Surrogate-model predictions

formula  theory  ideal work of separation (W_sep) [J/m²]
Sb2Se3(101) on top of Sr2Nb2O7(010)  surrogate r²SCAN+rVV10  0.22